Machine-learning estimates, not calculations

With surrogate r2SCAN+rVV10, we obtain for tetragonal Ni3P(110)/bcc Cr(100) a work of separation of 3.82 J/m².
With surrogate r2SCAN+rVV10, we obtain for L10 NbIr(100)/bcc W(111) a work of separation of 6.12 J/m².
Calculations on rhombohedral CaGa2As2(11-20)/monoclinic BiSe2(10-1) with surrogate r2SCAN+rVV10 yield a work of separation of 1.03 J/m².
Calculations on cubic PtAl(110)/monoclinic NbAs2(001) with surrogate r2SCAN+rVV10 yield a work of separation of 3.06 J/m².